1. HfBr$_{4}$ (space group #14): ML-r2SCAN+rVV10 effective mass of electrons 3 mₑ
2. Cs$_{2}$Ag$_{2}$ZnBi$_{2}$ (space group #12): ML-r2SCAN, without spin-orbit coupling, over all directions effective mass of electrons 0.4 mₑ
3. Be3Cd2S5 (space group P63mc): ML-HSE06 with spin-orbit coupling where it matters effective mass of electrons 0.4 mₑ
4. Ca$_{3}$La$_{2}$Y$_{2}$Hg$_{3}$Pb$_{6}$S$_{24}$ (space group #2): ML-HSE06 with spin-orbit coupling where it matters effective mass of electrons 0.5 mₑ
5. C$_{4}$H$_{2}$Ac$_{2}$OCl$_{4}$ (space group #113): ML-r2SCAN+rVV10 effective mass of electrons 3 mₑ
6. La2ScTaSb2O12 (space group C2/c): ML-DFT (r2SCAN) effective mass of electrons 0.9 mₑ
7. SrScAlSe$_{4}$ (space group #11): ML-r2SCAN+rVV10 effective mass of electrons 0.9 mₑ
8. Na$_{12}$Tc$_{5}$O$_{17}$ (space group #2): ML-r2SCAN+U effective mass of electrons 18 mₑ